Surrogate-model predictions for materials that may not exist

cerium neptunium nitride (Ce$_{2}$Np$_{2}$N$_{7}$) in Fd$\bar{3}$m | ML-DFT (r2SCAN) | orientation-averaged linear expansion coefficient α(300 K) 8 ×10⁻⁶ K⁻¹
RaSrY4Be2O10 in P21 | ML-r²SCAN, quasi-harmonic to first order | mean linear thermal expansion coefficient at 300 K from r2SCAN 10 ×10⁻⁶ K⁻¹